Estimates for ideal, clean interfaces

crystal, theory, remark, ideal work of separation [J/m²]
hexagonal La(0001) covered by cubic LaMg(110), estimated r2SCAN+rVV10, -, 1.69
Pnma IrGe(011) on Fm-3m AcH2(111), estimated r2SCAN+rVV10, -, 2.19
P63/mmc Lu(0001) on P63/mmc NiSb(10-11), estimated r2SCAN+rVV10, -, 3.6
Im-3m Na(100) on Pm-3m TmAu(110), estimated r2SCAN+rVV10, -, 0.93
hexagonal LaCu2(10-11) covered by hexagonal Cd(10-10), estimated r2SCAN+rVV10, -, 1.85
cubic InSb(110) covered by rock-salt NaH(100), estimated r2SCAN+rVV10, -, 0.35
cubic ScN(100) covered by hexagonal MgB2(10-11), estimated r2SCAN+rVV10, this method failed a lab check: work of separation, 1.34
rhombohedral Ni3S2(10-11) covered by cubic YP(100), estimated r2SCAN+rVV10, -, 1.79
Fm-3m Al(111) on Fm-3m K2O(111), estimated r2SCAN+rVV10, this method failed a lab check: work of separation, 0.39
Ta(110)/CdF2(111) (fluorite structure) interface, estimated r2SCAN+rVV10, this method failed a lab check: a work of adhesion's change between two substrates, 2.04
fcc Co(100) covered by hexagonal CuS(0001), estimated r2SCAN+rVV10, -, 3.2
cubic BAs(111)A covered by cubic Fe(111), estimated r2SCAN+rVV10, this method failed a lab check: work of separation, 3.81
cubic HfN(100) covered by tetragonal VNi3(001), estimated r2SCAN+rVV10, -, 3.29
cubic YNiBi(110) covered by cubic LaSb(100), estimated r2SCAN+rVV10, this method failed a lab check: work of separation, 1.23
P6/mmm TaB2(0001) on R-3m RbLaSe2(0001), estimated r2SCAN+rVV10, this method failed a lab check: work of separation, 0.48
bcc K(111) covered by α-Ga(001), estimated r2SCAN+rVV10, -, 1.2
bcc V(111) covered by hexagonal TaSi2(0001), estimated r2SCAN+rVV10, -, 4.8
C2/m Ga4GeO8(001) on Pnma Ca2Si(001), estimated r2SCAN+rVV10, -, 1.71
rhombohedral Bi2Te3(0001) covered by tetragonal Sn(110), estimated r2SCAN+rVV10, this method failed a lab check: work of separation, 0.35
Pm-3m RuAl(100) on Pbca ZnSb(010), estimated r2SCAN+rVV10, this method failed a lab check: work of separation, 3.71
tetragonal AlGaAs2(001) [zincblende (100)] covered by orthorhombic BaB2Se6(001), estimated r2SCAN+rVV10, -, 0.27
orthorhombic BaZnOS(010) covered by rock-salt LiH(100), estimated r2SCAN+rVV10, -, 0.29
Ba(110)/Sr-ended SrVO3(001) (cubic perovskite structure) interface, estimated r2SCAN+rVV10, "this method has passed no lab check, and failed one on pairs that react", 0.79
orthorhombic CsPbBr3(010) covered by TaN(10-10) (P-6m2), estimated r2SCAN+rVV10, this method failed a lab check: work of separation, 0.4
Os(0001)/VN(001) (rock salt structure) interface, estimated r2SCAN+rVV10, "this method has passed no lab check, and failed one on pairs that react", 2.85
cubic ZnSe(110) covered by hexagonal TiB2(0001), estimated r2SCAN+rVV10, this method failed a lab check: work of separation, 2.79
Pm-3m Ti3AlC(110) on Fm-3m Cs2ZrCl6(110), estimated r2SCAN+rVV10, this method failed a lab check: work of separation, 1.1
cubic C(110) covered by fluorite-type PrH2(111), estimated r2SCAN+rVV10, this method failed a lab check: work of separation, 3.3
tetragonal NbAs(103) covered by cubic LaNi2(100), estimated r2SCAN+rVV10, -, 2.51
Pm-3m VIr3(111) on P-3m1 SrMg2N2(0001), estimated r2SCAN+rVV10, this method failed a lab check: work of separation, 2.15
I-42d CuGaS2(101) on Fm-3m NaCl(110), estimated r2SCAN+rVV10, -, 0.42
rock-salt MgO(100) covered by tetragonal MnPd(001), estimated r2SCAN+rVV10, this method failed a lab check: work of separation, 1.43